Properties predicted by machine learning for known or invented materials (not simulated directly):

With ML-r²SCAN, we obtain for trigonal LuAg$_{2}$ScO$_{4}$ in #164 a hole mass of 2.0 m_e. Calculations on triclinic RbInBr$_{6}$ in #1 with ML-r2SCAN+rVV10 yield a hole mass of 5 m_e. With ML-r²SCAN, we obtain for monoclinic SrCF in #12 a hole mass of 8 m_e. With ML-r²SCAN, we obtain for orthorhombic Pb$_{6}$CdTeO$_{10}$ in #20 a hole mass of 3.2 m_e.